Machine-learning estimates, not calculations

Within ML-predicted HSE06, the I_N-Sn_Ga complex in wurtzite GaN is found to have a complex binding energy for total charge +1 of 0.06 eV.
Zr substituting for B adjacent to Mg on the B sublattice in h-BN was studied in ML-HSE06, where its binding energy of the pair in charge state -1 equals 0.87 eV.
Mo on Si's site next to vanadium (V, which isn't a vacancy) on Si's site in 4H-SiC in P63mc was studied in estimated hybrid DFT (HSE06), where its binding energy (positive if they attract) (Mo_Si(-1) + vanadium_Si(-1) → Mo_Si–vanadium_Si(-2)) equals -0.01 eV.
Within ML-HSE06, tantalum at a gallium site beside chlorine substituting for oxygen in β-Ga2O3 is found to have a binding energy in the neutral charge state of -0.04 eV.
Within ML-estimated HSE06, the 1NN complex of Hf occupying one Al site with Cl occupying one N site in 2H-AlN is found to have a binding energy of the pair in charge state +1 of 1.27 eV.
Within surrogate HSE06, interstitial oxygen complexed with vanadium at an interstitial site in sinoite (disilicon dinitride oxide) is found to have a pairing energy (positive = bound) for neutral defects of 4.44 eV.
A nearest-neighbor pair of a nickel interstitial and cadmium on the hafnium site in polar orthorhombic HfO2 was studied in estimated HSE06, where its stabilization energy of the pair in Cd_Hf(-2) + Ni_i(-2) → Cd_Hf–Ni_i(-4) equals 0.04 eV.
Within estimated HSE06, Al on Sn's site next to interstitial F in rutile SnO2 is found to have a complex binding energy, Al_Sn(-1) + F_i(0) → Al_Sn–F_i(-1) of 0.59 eV.
The Li_Al-Be_i pair in α-Al2O3 was studied in surrogate HSE06, where its association energy for Li_Al(-2) + Be_i(0) → Li_Al–Be_i(-2) equals 0.35 eV.
Within surrogate HSE06, Ag on Si's site next to interstitial Si in diamond cubic Si in Fd-3m is found to have a binding energy in the neutral charge state of 3.09 eV.
A Si atom occupying a Ga site paired with a Li_i interstitial in ZB GaAs was studied in surrogate HSE06, where its binding energy (positive if they attract) (between neutral defects) equals -0.13 eV.
Within surrogate HSE06, As occupying one Si site in the first coordination shell of an extra Cr atom between lattice sites in α-quartz SiO2 is found to have a binding energy for all-neutral constituents of 2.95 eV.